Approximate values from a learned model for possibly hypothetical materials.

With ML-HSE, we obtain for a N_O center in calcium metagermanate (CaGeO3) in P-1, triclinic (remark: further charges may be stable) a (-/0) level relative to the valence band maximum of 2.37 eV. With ML-HSE, we obtain for a V_O center in CaNb2O4 in Pbcm, orthorhombic (remark: further charges may be stable) a (-/0) level relative to the valence band maximum of 1.44 eV. Calculations on interstitial Cu in Cu3(PO4)2 in P-1 with ML-r²SCAN with HSE06 band edges (remark: further charges may be stable) yield a (-/0) level relative to the valence band maximum of 3.39 eV. Calculations on La on Al's site in AlAs in F-43m with ML-HSE (remark: further charges may be stable) yield a (-/0) level relative to the valence band maximum of 2.24 eV.